| Crystal | Space group | Functional | Hydrostatic bulk modulus [GPa] |
|---|---|---|---|
| Ag2CuPt18Sb2W | P4/mmm, no. 123 | ML-r²SCAN | 230 |
| Ag3GeF7 | Cm | ML-r²SCAN | 39 |
| FeLa3O15Sr2Zr4 | R3m, no. 160 | ML-r2SCAN+U | 160 |
| Al12Cu3Mn3Sr4 | P-1, no. 2 | ML-r²SCAN | 62 |